Neural-network predictions for known or invented materials (not simulated directly).

Rh₂MgO₄ in No. 227 by ML-DFT-HSE06 => formation energy -1.4 eV/atom
Sn₂InPd₂ in No. 59 by ML-DFT-r2SCAN => formation energy -0.4 eV/atom
LaSe₂Cl₂ in No. 2 by ML-r2SCAN+rVV10 => formation energy -1.9 eV/atom
AgCo₂Ti₂ in No. 127 by ML-DFT-r2SCAN => formation energy -0.1 eV/atom
Ta2NbW5Os in C2/m by ML-DFT-r2SCAN => formation energy -0.1 eV/atom
Pt₈Pd₃IrMoCo₃ in No. 160 by ML-DFT-r2SCAN => formation energy -0.1 eV/atom
Ca₅CP₂ in No. 2 by ML-DFT-r2SCAN => formation energy -0.8 eV/atom
Sn₄Rh₂Fe₁₃ in No. 115 by ML-DFT-r2SCAN => formation energy 0.0 eV/atom